Values estimated by a neural network

When RhYLa (P21/c, no. 14) is calculated with ML-DFT (r2SCAN), the ΔHf is -0.62 eV/atom.
We ran ML-DFT (r2SCAN) on MnTa5Dy7N3O8 (P-6c2, no. 188) and found that its ΔHf is -2.45 eV/atom.
When MoSn4Cr (I4/mmm, no. 139) is calculated with ML-DFT (r2SCAN), the ΔHf is 0.14 eV/atom.
When CsRh2S4 (P21/m) is calculated with ML-DFT (r2SCAN), the ΔHf is -0.78 eV/atom.
When Sn2InPd2 (Cm, no. 8) is calculated with ML-DFT (r2SCAN), the ΔHf is -0.42 eV/atom.
We ran ML-DFT (r2SCAN) on Ir2MnO6 (P42/mnm, no. 136) and found that its ΔHf is -1.30 eV/atom.
When TiRb2F8 (C2/m, no. 12) is calculated with ML-DFT (r2SCAN), the ΔHf is -2.90 eV/atom.
We ran ML-r2SCAN+rVV10 on AlInMgAs2Se (Cc, no. 9) and found that its ΔHf is -0.72 eV/atom.
When Ta5CrSi4Ru6 (P4/mmm, no. 123) is calculated with ML-DFT (r2SCAN), the ΔHf is -0.58 eV/atom.
When AuNi4Dy (F-43m, no. 216) is calculated with ML-DFT (r2SCAN), the ΔHf is -0.36 eV/atom.
We ran ML-hybrid DFT (HSE06) on Ba4H6O (P42/nmc, no. 137) and found that its ΔHf is -0.89 eV/atom.
We ran ML-DFT (r2SCAN) on MgCsBr3 (Pm-3m, no. 221) and found that its ΔHf is -1.84 eV/atom.